Machine-learning estimates, not calculations

wurtzite ZnO (space group P63mc), Cu on Zn's site next to Cu on Zn's site by estimated hybrid DFT (HSE06) => binding energy (positive if they attract) (between neutral defects) 0.19 eV
monoclinic gallium(III) oxide, calcium–silicon defect pair (Ca_Ga–Si_O) by ML-predicted hybrid DFT (HSE06) => binding energy (positive if they attract) (Ca_Ga(-1) + Si_O(+4) → Ca_Ga–Si_O(+3)) 1.83 eV
HfZrO4 (space group Pc), vacancy of O next to interstitial K, an ordered alloy by ML-estimated hybrid DFT (HSE06) => binding energy (positive if they attract) (Fermi level at the host's own trapped hole's level) 0.14 eV
CuAu-I ordered In0.5Ga0.5As (space group P-4m2, No. 115), aluminum–zinc defect pair (Al_Ga–Zn_Ga), atomically ordered alloy by estimated hybrid DFT (HSE06) => binding energy (positive if they attract) (Fermi level at the valence band's top) -0.02 eV
anatase (titanium dioxide), fluorine–indium defect pair (F_O–In_Ti) by ML-estimated hybrid DFT (HSE06) => binding energy (positive if they attract) (Fermi level at the conduction band's bottom) 0.18 eV
rutile tin dioxide, antimony–chromium defect pair (Sb_Sn–Cr_i) by ML-predicted hybrid DFT (HSE06) => binding energy (positive if they attract) (between neutral defects) 0.15 eV
bixbyite indium(III) oxide, phosphorus–silicon defect pair (P_In–Si_In) by surrogate hybrid DFT (HSE06) => binding energy (positive if they attract) (P_In(0) + Si_In(+1) → P_In–Si_In(+1)) 0.84 eV
θ-aluminum oxide, sodium–zinc defect pair (Na_Al–Zn_Al) by ML-hybrid DFT (HSE06) => binding energy (positive if they attract) (between neutral defects) 0.62 eV
monoclinic hafnia (space group P21/c, No. 14), selenium–zirconium defect pair (Se_O–Zr_Hf) by estimated hybrid DFT (HSE06) => binding energy (positive if they attract) (Fermi level at the host's own trapped hole's level) -0.64 eV
wurtzite aluminum nitride, complex of manganese on the aluminum site and a vanadium interstitial defect by ML-hybrid DFT (HSE06) => binding energy (positive if they attract) (between neutral defects) 3.41 eV
hexagonal gallium nitride, molybdenum–silicon defect pair (Mo_Ga–Si_N) by estimated hybrid DFT (HSE06) => binding energy (positive if they attract) (between neutral defects) 2.43 eV
h-boron nitride, selenium–vacancy defect pair (Se_N–V_B) by estimated hybrid DFT (HSE06) => binding energy (positive if they attract) (between neutral defects) 8.38 eV
molybdenite (molybdenum disulphide) (space group P63/mmc, No. 194), titanium–tungsten defect pair (Ti_Mo–W_Mo) by ML-predicted hybrid DFT (HSE06) => binding energy (positive if they attract) (between neutral defects) -0.13 eV
cubic Sc2O3 (space group Ia-3), P on O's site next to a vacancy of O by ML-predicted hybrid DFT (HSE06) => binding energy (positive if they attract) (P_O(+3) + v_O(+2) → P_O–v_O(+5)) -0.52 eV
IGZO (space group P2/m, No. 10), tantalum–manganese defect pair (Ta_Ga–Mn_i), atomically ordered alloy by surrogate hybrid DFT (HSE06) => binding energy (positive if they attract) (Fermi level at mid-gap) -1.24 eV
HfSiO4 (space group I41/amd), Al on Hf's site next to Be on Si's site by ML-predicted hybrid DFT (HSE06) => binding energy (positive if they attract) (Al_Hf(-1) + Be_Si(0) → Al_Hf–Be_Si(-1)) 0.84 eV
diamond cubic silicon, palladium–copper defect pair (Pd_Si–Cu_i) by ML-estimated hybrid DFT (HSE06) => binding energy (positive if they attract) (Pd_Si(0) + Cu_i(+1) → Pd_Si–Cu_i(+1)) 0.5 eV
cubic gallium phosphide, tantalum–phosphorus defect pair (Ta_Ga–P_i) by surrogate hybrid DFT (HSE06) => binding energy (positive if they attract) (Ta_Ga(+1) + P_i(+1) → Ta_Ga–P_i(+2)) 0.51 eV
4H-SiC, Sc dopant on a Si site complexed with a Mn dopant on a C site by surrogate hybrid DFT (HSE06) => binding energy (positive if they attract) (Fermi level at mid-gap) 1 eV
gallium antimonide-I, iron–sodium defect pair (Fe_i–Na_i) by ML-estimated hybrid DFT (HSE06) => binding energy (positive if they attract) (Fermi level at the valence band's top) -0.11 eV
diamond-cubic Ge (space group Fd-3m), B on Ge's site next to Sb on Ge's site by ML-predicted hybrid DFT (HSE06) => binding energy (positive if they attract) (Fermi level at the conduction band's bottom) 0.34 eV
zircon-type ZrSiO4, arsenic–gallium defect pair (As_O–Ga_Si) by ML-predicted hybrid DFT (HSE06) => binding energy (positive if they attract) (As_O(+1) + Ga_Si(-1) → As_O–Ga_Si(0)) 0.87 eV
quartz (silica) (space group P3221, No. 154), sodium–oxygen defect pair (Na_i–O_i) by surrogate hybrid DFT (HSE06) => binding energy (positive if they attract) (Na_i(+1) + O_i(0) → Na_i–O_i(+1)) 0.22 eV
ZnTe, aluminum on the zinc site neighboring boron on the zinc site by ML-estimated hybrid DFT (HSE06) => binding energy (positive if they attract) (Fermi level at the conduction band's bottom) 0.49 eV